Estimated by a model fitted to DFT

KN3(112) covered by AgGaSe2(110)
functional: ML-predicted r2SCAN+rVV10
work of separation per unit area: 0.33 J m-2

LuIr2(110) covered by TiGa3(112)
functional: ML-predicted r2SCAN+rVV10
work of separation per unit area: 3.88 J m-2

PbI2(0001) covered by Ga2AsP(001) [zincblende (100)]
functional: ML-predicted r2SCAN+rVV10
work of separation per unit area: 0.23 J m-2

KCl(100) covered by CuAlS2(110)
functional: ML-predicted r2SCAN+rVV10
work of separation per unit area: 0.37 J m-2

P4/nmm LaCuOS(102) on P42/mnm ZnF2(100)
functional: ML-predicted r2SCAN+rVV10
work of separation per unit area: 0.85 J m-2

P-31m Ta2N(0001) on P-6m2 ZrTe(10-10)
functional: ML-predicted r2SCAN+rVV10
work of separation per unit area: 2.41 J m-2

Sb2Te(0001) covered by LaZn(110)
functional: ML-predicted r2SCAN+rVV10
work of separation per unit area: 1.28 J m-2

PbTe(100) covered by NbAs(101)
functional: ML-predicted r2SCAN+rVV10
remark: this method failed a lab check: work of separation
work of separation per unit area: 1.34 J m-2

NaYS2(10-11) covered by Bi2O2Se(101)
functional: ML-predicted r2SCAN+rVV10
work of separation per unit area: 0.61 J m-2

Ni(111) covered by MoP(0001)
functional: ML-predicted r2SCAN+rVV10
work of separation per unit area: 4.99 J m-2

SnSe2(0001) covered by Mg2Ge(111)
functional: ML-predicted r2SCAN+rVV10
work of separation per unit area: 0.72 J m-2

Al(110) covered by Ti2GaN(0001)
functional: ML-predicted r2SCAN+rVV10
work of separation per unit area: 3.71 J m-2